ML-r²SCAN+rVV10 predicts that Va$_\text{O}$[0] in monoclinic arsenic anhydride (As$_2$O$_5$) (C2/m, monoclinic) (O-rich) has a defect formation enthalpy ΔH$_f$ of 2.0 eV. ML-r²SCAN gives a neutral Nb vacancy in SmNb7O19 (P-6c2) (Nb-rich) a defect formation enthalpy ΔH$_f$ of 13.7 eV. ML-r²SCAN gives Va$_\text{W}$[0] in orthorhombic Nb$_2$WAu (Cmmm, orthorhombic) (W-rich) a defect formation enthalpy ΔH$_f$ of 2.7 eV. ML-r²SCAN gives a neutral Mg vacancy in Mg5Cu3 (I4/mcm) (Mg-rich) a defect formation enthalpy ΔH$_f$ of 1.0 eV. ML-r²SCAN gives Va$_\text{Cu}$[0] in orthorhombic SrDy$_2$CuO$_5$ (Pnma, orthorhombic) (Cu-rich) a defect formation enthalpy ΔH$_f$ of 2.4 eV. ML-r²SCAN gives Va$_\text{C}$[0] in rhombohedral Ti$_2$Sb$_4$C$_5$ (R-3m, rhombohedral) (C-rich) a defect formation enthalpy ΔH$_f$ of 0.6 eV. ML-r²SCAN gives Va$_\text{O}$[0] in monoclinic Ca$_7$HgNb$_{16}$O$_{32}$ (Cm, monoclinic) (O-rich) a defect formation enthalpy ΔH$_f$ of 5.3 eV. ML-r²SCAN gives Va$_\text{Y}$[0] in triclinic Y$_2$Ga$_2$Si$_{11}$As$_{11}$ (P-1, triclinic) (Y-rich) a defect formation enthalpy ΔH$_f$ of 4.2 eV.